Estimates for ideal, clean interfaces

ML-estimated r2SCAN+rVV10 predicts that a tetragonal tin(100)/trigonal silver subfluoride (011̄1) stack has a work of separation W_sep of 1.3 J/m².